Approximate values: calculated results with some random noise added.

Approximate r2SCAN meta-GGA highest saddle-point energy for solute jumps for Pt migration by the vacancy mechanism in TiC (Fm-3m, rock-salt, on Ti's site, paired with a vacancy of Ti) (remark: The search reached its limit of time before it had tried every likely hop, so a lower path is likelier than usual; In r2SCAN the search met a form with two or more host atoms on other elements' sites, 3.2 eV under the path's top; The C atoms round a vacancy of Ti can bond to each other in many ways, of which a search meets only some): about 2.55 eV.
Here the highest saddle-point energy for solute jumps for v<sub>Rh</sub>-mediated In<sub>Rh</sub> diffusion in fcc rhodium (#225) is given by approximate r2SCAN meta-GGA as 0.8 eV.
Q: What is the approximate r2SCAN meta-GGA highest saddle-point energy for solute jumps for Bi migration by the vacancy mechanism in SiC (P63mc, 4H, on Si's site, paired with a vacancy of Si, charge +1, unpaired electrons: 2)? A: 4.79 eV.
For the highest saddle-point energy for solute jumps for v<sub>N</sub>-mediated As<sub>N</sub> diffusion in orthorhombic disilicon dinitride oxide (#36, 1+ charge state) (remark: The program warned of excitonic_instability at the lowest form or on the highest hop, so an electronic state may not be the lowest; At the highest saddle the closed shell isn't the lowest electronic state), the approximate HSE06 hybrid DFT value is 4.2 eV.
In this work, the highest saddle-point energy for solute jumps for v<sub>Ag</sub>-mediated Ti<sub>Ag</sub> diffusion in fcc silver (#225) at the approximate r2SCAN meta-GGA level is about 0.8 eV.
When v<sub>O</sub>-mediated S<sub>O</sub> diffusion in rocksalt magnesium oxide (#225, neutral charge state) is treated with approximate HSE06 hybrid DFT, the highest saddle-point energy for solute jumps is 4.74 eV.
The approximate HSE06 hybrid DFT value of the highest saddle-point energy for solute jumps for v<sub>In</sub>-mediated La<sub>In</sub> diffusion in bixbyite indium oxide (#206, 3- charge state) is 1.80 eV.
Approximate r2SCAN meta-GGA | Sc migration by the vacancy mechanism in TiO2 (P42/mnm, rutile, on Ti's site, paired with a vacancy of Ti, charge -5) (remark: The guest and the vacancy have formal charges of one sign, so they may repel, and be kept together only by the definition) | highest saddle-point energy for solute jumps | 2.3 eV
Q: What is the approximate r2SCAN meta-GGA highest saddle-point energy for solute jumps for v<sub>O</sub>-mediated Cl<sub>O</sub> diffusion in hexagonal lanthanum oxide (#164, 1+ charge state) (remark: If the spin changes on the way, to 2 unpaired electrons, the barrier in r2SCAN could be as low as 2.40 eV; If the spin changes on the way, to 2 unpaired electrons, the barrier in HSE06 could be as low as 2.57 eV)? A: 1.70 eV.
When v<sub>Sc</sub>-mediated Ga<sub>Sc</sub> diffusion in bixbyite scandium oxide (#206, 3- charge state) is treated with approximate r2SCAN meta-GGA, the highest saddle-point energy for solute jumps is about 1.7 eV.
In the approximate r2SCAN meta-GGA description of v<sub>Ni</sub>-mediated Ge<sub>Ni</sub> diffusion in fcc nickel (#225), the highest saddle-point energy for solute jumps is 1.0 eV.
